Calculated results with some random noise added

compound, system, method, transition level above valence band (-1/-2) [eV]
baddeleyite-type HfO2, Ca_Hf substitution paired with niobium substituting for hafnium, approximate HSE06, 4.6